Estimated by a model fitted to DFT

Compound; Method; Remark; Result
film of Si (110) (Fd-3m) on Er2O2Se (01-11) (P-3m1); ML-predicted r2SCAN+rVV10; -; ideal work of separation (W_sep) 1.26 J/m²
Fm-3m MgS(100) on P63mc AlN(10-10); ML-predicted r2SCAN+rVV10; -; ideal work of separation (W_sep) 1.12 J/m²
film of Cu2ZnGeS4 (001) (I-42m) on TmOI (001) (P4/nmm); ML-predicted r2SCAN+rVV10; -; ideal work of separation (W_sep) 0.38 J/m²
film of Hf2S (0001) (P63/mmc) on LiZn (100) (Fd-3m); ML-predicted r2SCAN+rVV10; -; ideal work of separation (W_sep) 2.53 J/m²
film of Ni3C (10-14) (R-3c) on PdS (101) (P42/m); ML-predicted r2SCAN+rVV10; this method failed a lab check: work of separation; ideal work of separation (W_sep) 2.89 J/m²
film of Cu3Au (100) (Pm-3m) on Cu (110) (Fm-3m); ML-predicted r2SCAN+rVV10; -; ideal work of separation (W_sep) 3.26 J/m²
LiGaO2 (100) (β-NaFeO2 type)/Mg (0001) interface; ML-predicted r2SCAN+rVV10; this method failed a lab check: a work of adhesion's change between two substrates; separation work 1.59 J/m²
film of LaMg (100) (Pm-3m) on FeCo (110) (Pm-3m); ML-predicted r2SCAN+rVV10; -; ideal work of separation (W_sep) 3 J/m²
film of HfSe2 (0001) (P-3m1) on NaRhO2 (0001) (R-3m); ML-predicted r2SCAN+rVV10; -; ideal work of separation (W_sep) 0.79 J/m²
I41md TaP(101) on Pm-3m ZrRu(100); ML-predicted r2SCAN+rVV10; -; ideal work of separation (W_sep) 4.52 J/m²
B2O3 (01−11) (trigonal boria type)/Ta (110) interface; ML-predicted r2SCAN+rVV10; this method failed a lab check: a work of adhesion's change between two substrates; separation work 1.01 J/m²
TaSi2 (10−11) (C40 type)/Li (110) interface; ML-predicted r2SCAN+rVV10; this method has passed no lab check, and failed one on pairs that react; separation work 1.99 J/m²